Machine-learning estimates, not calculations

zinc-blende Si0.5Ge0.5 (space group F-43m, No. 216), pair made of Pd at the Ge position and a missing Ge atom, ordered mixed crystal
functional: surrogate HSE06
remark: shallow levels aren't counted
transition level above valence band (0/-1): 0.39 eV

theta-Al2O3 (space group C2/m), C on Al's site next to interstitial H
functional: ML-HSE06
remark: shallow levels aren't counted
transition level above valence band (+2/0): 2.88 eV

zinc-blende ZnTe, pair made of La at the Zn position and W at the Zn position
functional: ML-HSE06
remark: shallow levels aren't counted
transition level above valence band (+2/+1): 0.63 eV

cubic Sc2O3, pair made of As at the O position and C at the O position
functional: surrogate HSE06
remark: shallow levels aren't counted
transition level above valence band (-1/-3): 4.45 eV

4H-SiC, pair made of Zn at the C position and the Co interstitial
functional: estimated HSE06
remark: shallow levels aren't counted
transition level above valence band (+2/+1): 0.2 eV

monoclinic ZrO2, pair made of Na at the Zr position and Sc at the Zr position
functional: estimated HSE06
remark: shallow levels aren't counted
transition level above valence band (-2/-4): 1.97 eV

monoclinic HfO2, pair made of Si at the Hf position and the Co interstitial
functional: surrogate HSE06
remark: shallow levels aren't counted
transition level above valence band (-2/-3): 5.47 eV

c-BN, pair made of C at the N position and Mg at the B position
functional: surrogate HSE06
remark: shallow levels aren't counted
transition level above valence band (+2/+1): 0.39 eV

cubic In2O3, pair made of C at the In position and Mo at the In position
functional: estimated HSE06
remark: shallow levels aren't counted
transition level above valence band (+2/+1): 2.42 eV

3C-GaP, pair made of N at the P position and Ta at the Ga position
functional: surrogate HSE06
remark: shallow levels aren't counted
transition level above valence band (+2/+1): 0.61 eV

low quartz (SiO2), pair made of the Cu interstitial and the Cu interstitial
functional: ML-HSE06
remark: shallow levels aren't counted
transition level above valence band (+2/0): 4.11 eV

tungstenite (WS2) (space group P6_3/mmc, No. 194), pair made of Al at the W position and O at the S position
functional: ML-HSE06
remark: shallow levels aren't counted
transition level above valence band (-1/-2): 0.62 eV

wurtzite GaN (space group P63mc), Mo on Ga's site next to Sc on Ga's site
functional: surrogate HSE06
remark: shallow levels aren't counted
transition level above valence band (+3/+2): 0.81 eV

anatase TiO2 (space group I41/amd), C on O's site next to Y on Ti's site
functional: estimated HSE06
remark: shallow levels aren't counted
transition level above valence band (0/-2): 3.51 eV

hafnon (HfSiO4), pair made of Be at the Hf position and Be at the Hf position
functional: surrogate HSE06
remark: shallow levels aren't counted
transition level above valence band (-1/-2): 1.8 eV

diamond cubic Si, pair made of Ge at a substitutional site and the Mn interstitial
functional: ML-predicted HSE06
remark: shallow levels aren't counted
transition level above valence band (+2/+1): 0.34 eV